Surrogate-model predictions (not calculations):

RuGa/Ge(111) contact
functional: ML-r²SCAN with HSE06 band edges
remark: this method failed a lab check
electron barrier: 0.68 eV

ScIr<sub>2</sub>/AlAs(001) contact
functional: ML-r²SCAN with HSE06 band edges
remark: this method failed a lab check
electron barrier: 0.64 eV

Pd<sub>5</sub>In<sub>3</sub>/AlN(0001) contact
functional: ML-r²SCAN with HSE06 band edges
remark: this method failed a lab check
electron barrier: 2.65 eV

ScSn2 on CdTe(001)
functional: ML-r²SCAN with HSE06 band edges
remark: this method failed a lab check
electron barrier: 0.08 eV

TiPdGe/AlGaAs<sub>2</sub>(110) contact
functional: ML-r²SCAN with HSE06 band edges
remark: this method failed a lab check
electron barrier: 0.78 eV

CuSe<sub>2</sub>/Si(100) contact, with Hf segregated at the interface
functional: ML-r²SCAN with HSE06 band edges
remark: this method failed a lab check
electron barrier: 0.16 eV

Mo<sub>2</sub>N/diamond(100) contact
functional: ML-r²SCAN with HSE06 band edges
remark: this method failed a lab check
electron barrier: 4.32 eV

Y5Si3 on N-terminated diamond(111)
functional: ML-r²SCAN with HSE06 band edges
remark: this method failed a lab check
electron barrier: 1.23 eV